Estimates, from a fitted model

Table. ML-estimated energy gap [electron-volts].
Si0.8Ge0.2C: 2.84
GdErNb2O8: 4.78
PC: 2.00
Sr7.407Ba0.6Ge2.043Bi7.949Te24: 0.30
La3(CoO3)Se3: 1.08
SiLiAu3Se7: 1.30
AlCeS3: 2.02
Rb2SrN2Cl2O6: 4.53
MgPt(FeO3)2: 1.71
Ca4HoBi3O10: 3.37
Cs0.9Rb0.1Br: 6.91
R-3c Rb4SnI6: 2.91
Ir0.51Cr0.49O2: 0.69
CdSe0.09S0.91: 2.29
Ge0.97Ga0.03Te: 0.71
Ba4Ga5AgSe12: 2.13